Machine-learning estimates, not calculations

estimated HSE06 run on ZrO2 (P42/nmc), S migration by the interstitial mechanism, tetragonal, charge 0 finished: activation energy for migration = 0.99 eV
surrogate HSE06 run on 4H-SiC, complex of the V_C defect and a single K interstitial at nearest-neighbour separation (remark: shallow levels aren't counted) finished: transition level above valence band (+2/+1) = 1.14 eV
surrogate HSE06 run on c-Si, first-neighbour pair formed by P occupying one Si site and Li at an interstitial site finished: binding energy of the pair in charge state +2 = -0.55 eV
ML-predicted HSE06 run on polar orthorhombic HfO2, Sn on Hf's site next to W on Hf's site (remark: shallow levels aren't counted) finished: ε(-3/-5) above the valence band maximum = 5.36 eV
ML-predicted HSE06 run on wurtzite AlN (P63mc), antimony in place of one aluminum atom beside a S_N substitution finished: E_B (neutral) = 1.16 eV
ML-predicted HSE06 run on β-Ga2O3, single La atom replacing Ga adjacent to one Sb atom in place of a host Ga atom finished: binding energy (positive if they attract) (Fermi level at mid-gap) = 0.1 eV
surrogate HSE06 run on low quartz (SiO2), aluminum substituting for silicon paired with a missing silicon atom finished: binding energy, neutral complex from neutral partners = 1.82 eV
ML-HSE06 run on corundum (Al2O3), Sn on the Al sublattice and the Y-on-Al substitution on neighbouring sites (remark: shallow levels aren't counted) finished: E(+1/-1) − E_VBM = 5.73 eV